Properties predicted by machine learning (not first-principles results)

Q: What does ML-r2SCAN+U give for MnAlCrO₄ spinel in Imma (remark: without LO-TO splitting)?
A: The top optical phonon is 718 cm-1.

Q: What does ML-r2SCAN give for Rb3NpPd6Au16 in P4/mmm?
A: The bulk modulus is 83 GPa.

Q: What does ML-r2SCAN give for C18H16ClNO in P21 (at 300 K)?
A: The isotopically pure lattice thermal conductivity is 1.32 W/(m K).

Q: What does ML-HSE06 give for tetragonal Mn₃Ge₅Te₁₅Au₆ in P4/mbm?
A: The predicted band gap is 0.06 eV.

Q: What does ML-r2SCAN+rVV10 give for orthorhombic Ba(H₂Se)(SeH)₂ in Pmc2₁?
A: The hole mass is 2.04 m_e.

Q: What does ML-r2SCAN+rVV10 with HSE06 band edges give for the Sb(011̄2)–1L-InSe interface (remark: this method failed a lab check)?
A: The electron barrier is 0.28 eV.

Q: What does ML-r2SCAN give for a neutral vacant indium site in hexagonal Nd₂InSe in P6̄2c (In-rich)?
A: The defect formation energy is 2.02 eV.

Task: estimate the ML-r2SCAN+rVV10 result for rhombohedral Ba₂NiPt in R3m.
Answer: plasma frequency 2.03 eV

Task: estimate the ML model of a dielectric-dependent hybrid with spin–orbit coupling result for the La₀.₅Bi₀.₅ScO₃/NaSbO₃ interface, pseudomorphic on PbSnO₃(001) (remark: this method failed a lab check).
Answer: electron barrier from the first layer into the second -2.37 eV

Q: What does ML-r2SCAN give for a neutral vacant tin site in tetragonal IrSn₂O₄ in P4₂/mbc (Sn-rich)?
A: The defect formation energy is 2.39 eV.

Q: What does ML-r2SCAN+rVV10 with HSE06 band edges give for Ni(001) on LaOBr(001) (matlockite structure)?
A: The electron barrier is 1.42 eV.

Task: estimate the ML-r2SCAN with hybrid band edges result for the Ca₀.₇Si₀.₃O₁.₁₁N₀.₁₂/GaN heterojunction (remark: a learned potential made the glass; this method failed a lab check).
Answer: electron barrier 1.81 eV

Q: What does ML-HSE06 give for silicon scandium aluminum oxynitride glass (Sc/(Si+Sc+Al) = 0.29, Al/(Si+Sc+Al) = 0.08, N/(N+O) = 0.22) (remark: a learned potential made the glass)?
A: The predicted gap with tail states is 4.45 eV.

Task: estimate the ML-r2SCAN result for amorphous W74Si20Y6 (remark: a learned potential made the glass).
Answer: formation energy 0.21 eV/atom

Q: What does ML-r2SCAN+rVV10 with HSE06 band edges give for a TaN(101̄0) (P6̄2m)/hexagonal MoS₂(0001) stack (remark: this method failed a lab check)?
A: The electron barrier is 0.48 eV.

Task: estimate the ML-r2SCAN result for tetragonal Hf₂TiAl₃ in P4/mmm.
Answer: shear modulus 72 GPa

Q: What does ML-r2SCAN give for tetragonal K₄CuV₅O₁₅Cl in P4?
A: The shear modulus is 20.8 GPa.

Task: estimate the ML-r2SCAN result for orthorhombic Pd₂ZnSi in Cmcm.
Answer: plasma frequency 5.45 eV

Task: estimate the ML-r2SCAN result for Ni₀.₅₅Cu₀.₂₄Au₀.₂₁ glass (remark: a learned potential made the glass).
Answer: formation energy 0.17 eV/atom

Q: What does ML-HSE06 give for a (101̄1)-oriented surface of rhombohedral Sr₄NiO₅ in R3̄m (from the bulk band edges)?
A: The ionization energy is 4.46 eV.

Task: estimate the ML-r2SCAN+rVV10 result for Rb4Hf2Ge9S20 in Cmc21.
Answer: energy of formation -0.87 eV/atom

Task: estimate the ML-r2SCAN+rVV10 result for amorphous Si15Ge13Sb9Se63 (remark: a learned potential made the glass).
Answer: Young's modulus 15.5 GPa

Q: What does ML-r2SCAN+rVV10 give for CdInPS in R3m?
A: The energy of formation is -0.57 eV/atom.

Task: estimate the ML-r2SCAN+rVV10 result for a (101)-oriented surface of orthorhombic WFeP in Pnma.
Answer: surface energy 2.53 J/m2